Properties predicted by machine learning for known or invented materials:

We ran ML-r2SCAN+U on Na2CoPt2O6 [C2/m] and found that its m$_e$* is 1.6 m₀.
When the (114) surface of Y4GeSb2As [P2/m] is calculated with ML-r2SCAN+rVV10, the surface energy σ is 0.9 J/m².
We ran ML-r2SCAN+rVV10 on the interchange of one Nb atom and one S atom in Nb$_2$S$_3$ [C2/m] (charge: 0) and found that its energy cost of swapping two nearby atoms is 6.6 eV.
When Zr$_3$Sn$_7$ [C2/m] is calculated with ML-r2SCAN, the bare plasma frequency ω$_{pl}$ is 3.7 eV.
We ran ML-HSE06 on monoclinic ZnB₂S₄O₁₆ [P2₁/c] and found that its predicted E$_{gap}$ is 7.7 eV.
We ran ML-r2SCAN on MgAuBiO$_4$ [Cmcm] and found that its m$_e$* is 0.7 m₀.
When amorphous Zr31Hf26Zn25In18 oxide is calculated with ML-r2SCAN+rVV10 (remark: a learned potential made the glass), the density is 6.9 g/cm³.
When Hg$_2$BeTe$_3$ [Imm2] is calculated with ML-r2SCAN, the E$_{form}$ is -0.3 eV atom⁻¹.